Surrogate-model predictions

{"formula": "P42/mnm MoO2(101) on Pm-3m SrTiO3(110)", "xc": "ML-estimated r2SCAN+rVV10", "remark": "this method failed a lab check: work of separation", "work of separation per unit area [J m⁻²]": 1.34}
{"formula": "I4/mmm La2BiO2(103) on Fm-3m Ca(100)", "xc": "ML-estimated r2SCAN+rVV10", "work of separation per unit area [J m⁻²]": 1.27}
{"formula": "tetragonal InGaP2 (112) [zincblende (110)]/cubic MgAl2O4 (110) interface", "xc": "ML-estimated r2SCAN+rVV10", "work of separation per unit area [J m⁻²]": 1.2}
{"formula": "W (110)/OsO2 (101)", "xc": "ML-estimated r2SCAN+rVV10", "remark": "this method has passed no lab check, and failed one on pairs that react", "interface separation energy [J m⁻²]": 4.53}
{"formula": "trigonal AgScSe2 (0001)/cubic GaAs (111)B interface", "xc": "ML-estimated r2SCAN+rVV10", "work of separation per unit area [J m⁻²]": 1.29}
{"formula": "cubic Rb2Se (111)/trigonal Ge2Sb2Te5 (0001) interface", "xc": "ML-estimated r2SCAN+rVV10", "work of separation per unit area [J m⁻²]": 0.2}
{"formula": "fluorite-type PtIn2 (111)/hexagonal Hf5Ge3 (0001) interface", "xc": "ML-estimated r2SCAN+rVV10", "work of separation per unit area [J m⁻²]": 3.2}
{"formula": "cubic BaS (100)/HfO2 (001) [Pbca] interface", "xc": "ML-estimated r2SCAN+rVV10", "work of separation per unit area [J m⁻²]": 0.95}
{"formula": "full-Heusler Co2FeAl (100)/PbFCl-type LaSF (101) interface", "xc": "ML-estimated r2SCAN+rVV10", "remark": "this method failed a lab check: work of separation", "work of separation per unit area [J m⁻²]": 2.08}
{"formula": "Fm-3m ErAs(100) on Pm-3m BaZrO3(100)", "xc": "ML-estimated r2SCAN+rVV10", "remark": "this method failed a lab check: work of separation", "work of separation per unit area [J m⁻²]": 1.58}
{"formula": "MAX-phase Zr2InN (0001)/β-TeO3 (0001) interface", "xc": "ML-estimated r2SCAN+rVV10", "remark": "this method failed a lab check: work of separation", "work of separation per unit area [J m⁻²]": 7.97}
{"formula": "trigonal Ni2In3 (01-11)/tetragonal Mo2N (101) interface", "xc": "ML-estimated r2SCAN+rVV10", "work of separation per unit area [J m⁻²]": 3.3}